Estimates, from a fitted model

Reminder to self: ML-estimated energy gap of CeSbO3 = 1.53 electronvolts.

ML-estimated highest Γ-point phonon frequency of Ho2Mn2NiTe2O11 at 300 K: 750 cm⁻¹

Short answer: ML-estimated Vickers hardness of Zn1.37In0.55Pd0.15Pt0.85 is 9 GPa.

Specification: ML-estimated band gap of ZnTi2(AsO5)2, 2.90 eV

In LaBi0.8Sb0.2Fe2O6 the ML-estimated fundamental band gap is 2.05 eV at room temperature.

We study NiF1.84Cl0.16, whose ML-estimated second-order elastic constant C44 is 34 GPa.

The ML-estimated band gap of EuMgCoMoO7 takes the value 1.42 eV.

Al2Cr3C features an ML-estimated electrical resistivity ρ of 759 μΩ cm.